Estimates, from a fitted model

Columns: ML-estimated fundamental gap [eV]; ML-estimated Young modulus [GPa]; ML-estimated melting point [kelvin]; ML-estimated Debye temperature [K]; ML-estimated bulk modulus [GPa]
RbTbZnO3 (Cmcm): 4.20, 110, 1700, 336, 85
Ni₀.₉₉Fe₀.₀₁O (Fm-3m): 3.79, 230, 2200, 591, 190
Al₁.₈₅Na₀.₁₅O₃: 7.38, 200, 1900, 755, 166
V4Li2O11: 2.02, 80, 1000, 441, 57
ordered CdSn₀.₅Si₀.₅P₂: 1.85, 90, 1200, 323, 77
Sr₂ZrPdO₆: 1.97, 210, 2200, 480, 158
Y3SnAg3Se8: 1.45, 59, 1300, 212, 54
SiAg₆WO₈: 1.94, 62, 1100, 240, 89
Cs₂ReBrI₅: 1.52, 16, 850, 98.4, 11.8
K₀.₈Ag₀.₂ReO₄: 3.04, 31, 770, 206, 27.9
BaY4Se7: 1.90, 73, 1800, 241, 58
CsF0.03I0.97: 6.02, 17, 880, 124, 12.7
Cs₃ZnGe₇N₁₁: 3.18, 170, 1500, 448, 119
Si₅Se₈ (R-3m): 2.46, 29, 860, 184, 19.7
Cu₀.₉₆Ag₀.₀₄Cl₂: 2.12, 21, 590, 182, 17.1
Cs₄ZnI₆: 4.71, 14, 780, 99.1, 9.9